Calculated results with some random noise added

approximate HSE06 predicts that interstitial Ga (Ga(i)) in hexagonal gallium nitride has a transition level above valence band (+3/+2) of 1.58 eV. approximate HSE06 predicts that a Sn-on-Hf substitution neighboring a N interstitial defect (Sn(Hf)–N(i)) in monoclinic hafnium oxide (remark: N_i can rearrange into a lower defect) has a binding energy (positive if they attract) (between neutral defects) of 1.02 eV. approximate HSE06 gives v(Si)-mediated N(Si) diffusion in silicon carbide in F-43m (3C, q = -1, unpaired electrons: 2) a migration barrier (in all three dimensions) of 6.11 eV. approximate HSE06 predicts that a F-on-O substitution neighboring an O-on-N antisite defect (F(O)–O(N)) in sinoite (disilicon dinitride oxide) has a binding energy (positive if they attract) (F_O(+1) + O_N(+1) → F_O–O_N(+2)) of -0.46 eV. approximate HSE06 gives C on Al's site next to Mg on Al's site in alpha-Al2O3 in R-3c (remark: C_Al–Mg_Al(-4) has rearranged away from the named sites; the host may rearrange around C_Al–Mg_Al(-4); C_Al–Mg_Al(-4) may not be converged) a transition level above valence band (-2/-4) of 6.07 eV. approximate HSE06 predicts that an Al-on-B substitution neighboring a C-on-N substitution (Al(B)–C(N)) in h-boron nitride has a binding energy (positive if they attract) (Al_B(0) + C_N(-1) → Al_B–C_N(-1)) of -0.11 eV. approximate HSE06 predicts that an Al-on-Ga substitution neighboring a Ti-on-Ga substitution (Al(Ga)–Ti(Ga)) in monoclinic gallium oxide has a binding energy (positive if they attract) (Al_Ga(0) + Ti_Ga(0) → Al_Ga–Ti_Ga(0)) of -0.04 eV. approximate HSE06 predicts that C on O's site next to W on Hf's site in HfZrO4 in Pc (an ordered alloy) (remark: some electrons of C_O–W_Hf(-5) may be the host's own; some electrons of W_Hf(-6) may be the host's own; W_Hf(-6) may not be converged; the host may rearrange around W_Hf(-6)) has a binding energy (positive if they attract) (Fermi level at the conduction band's bottom) of -0.4 eV. approximate HSE06 predicts that C on Si's site next to S on Si's site in diamond cubic Si in Fd-3m has a binding energy (positive if they attract) (C_Si(0) + S_Si(0) → C_Si–S_Si(0)) of 0.97 eV. approximate HSE06 predicts that an O-on-P substitution neighboring a Zn-on-Ga substitution (O(P)–Zn(Ga)) in zinc-blende gallium phosphide has a binding energy (positive if they attract) (O_P(+1) + Zn_Ga(-1) → O_P–Zn_Ga(0)) of 1.02 eV. approximate HSE06 gives a F-on-O substitution neighboring a Sr-on-La substitution (F(O)–Sr(La)) in rhombohedral perovskite lanthanum aluminate a binding energy (positive if they attract) (between neutral defects) of 4.98 eV. approximate HSE06 predicts that a missing N atom (v(N)) in beta-silicon nitride has a transition level above valence band (-2/-3) of 4.86 eV.